YbBO3 (Pnma); ML-DFT (r2SCAN); Froehlich coupling parameter of the electron polaron: 8.9
Rb4OI2 (I4/mmm); ML-r2SCAN+rVV10 and r2SCAN; band strength A of the most intense IR absorption: 580 km/mol
YZnHg (P63mc); ML-DFT (r2SCAN); imaginary dielectric function ε_2(633 nm): 21.7
CsCaBr3 (R3m); ML-r2SCAN+rVV10; electron effective mass in the ab plane: 0.39 mₑ